{"compound": "Sb3O7Br", "space_group": "#65", "method": "ML-r2SCAN meta-GGA", "bandgap (r2SCAN, SOC not included) [eV]": 0.66}
{"compound": "BaNb2O3(PO4)2", "space_group": "#166", "method": "ML-r2SCAN meta-GGA", "bandgap (r2SCAN, SOC not included) [eV]": 2.67}
{"compound": "CuTaSn2S5 (copper tantalum tin sulfide)", "space_group": "#36", "method": "ML-r2SCAN meta-GGA", "bandgap (r2SCAN, SOC not included) [eV]": 0.30}
{"compound": "InGeTaS5", "space_group": "#2", "method": "ML-r2SCAN meta-GGA", "bandgap (r2SCAN, SOC not included) [eV]": 0.42}
{"compound": "MgSiAsP", "space_group": "I212121", "method": "ML-r2SCAN meta-GGA", "bandgap (r2SCAN, SOC not included) [eV]": 1.50}
{"compound": "YBiHgO4", "space_group": "C2/m", "method": "ML-r2SCAN meta-GGA", "bandgap (r2SCAN, SOC not included) [eV]": 2.23}
{"compound": "K2HfSi3O9", "space_group": "#2", "method": "ML-r2SCAN meta-GGA", "bandgap (r2SCAN, SOC not included) [eV]": 5.64}
{"compound": "K3Na6SnBr11", "space_group": "Immm", "method": "ML-r2SCAN meta-GGA", "bandgap (r2SCAN, SOC not included) [eV]": 3.55}
{"compound": "NaNbO3", "space_group": "C2/c", "method": "ML-r2SCAN meta-GGA", "bandgap (r2SCAN, SOC not included) [eV]": 4.35}
{"compound": "Y2(SO3)3", "space_group": "P63/m", "method": "ML-r2SCAN meta-GGA", "bandgap (r2SCAN, SOC not included) [eV]": 4.86}
{"compound": "CsAgBr2 (cesium silver bromide)", "space_group": "#140", "method": "ML-r2SCAN meta-GGA", "bandgap (r2SCAN, SOC not included) [eV]": 2.83}
{"compound": "Ba2CaS3", "space_group": "Fddd", "method": "ML-r2SCAN meta-GGA", "bandgap (r2SCAN, SOC not included) [eV]": 2.49}